ML-r²SCAN predicts that ZnAlSbO (#2) has a cohesive energy of 3.76 eV/atom.
ML-r²SCAN predicts that ScAsTe (#129) has a daylight through a 10 nm film of 32.5 %.
ML-r2SCAN shifted to the HSE06 gap + SOC gives Rb₂GePbF₆ (#14) an estimated onset above band gap of 0.045 eV.
ML-r2SCAN+rVV10 gives the V-terminated V₃Si(001) (A15 structure)–Sc(0001) interface (remark: this method failed a lab check) a work of adhesion (at most twice the metal's surface energy) of 3.11 J/m².
ML-r2SCAN+rVV10 and r2SCAN gives Ga₂Se₂S (#44) a size of hydrostatic d of 1.64 pC/N.
ML-HSE06 predicts that Ca_Zn in Zn₂SnSe₄ (#82) (remark: further charges may be stable) has a transition level below conduction band (+1/0) of 1.69 eV.
ML-r²SCAN predicts that ScAu3 (Pmmn) has a mean phonon frequency of 111 cm-1.
ML-r²SCAN predicts that Mg7Be8InS16 (P2) has a Young's modulus of 86 GPa.
ML-r²SCAN gives TaNbB4 (P6/mmm) a permittivity at 633 nm (ε1) of -16.8.
ML-r²SCAN gives Mg₅ScTi₅Ga₇ (#12) a mean interband ε2 from 800 to 2500 nm of 36.1.
ML-r2SCAN+rVV10 gives Rb₂TiBr₂Cl₄ (#139) a vibrational free energy (600 K) of -212 meV/atom.
ML-r²SCAN predicts that Ti₂GeAsPt (#12) has a permittivity at 633 nm (ε2) of 21.1.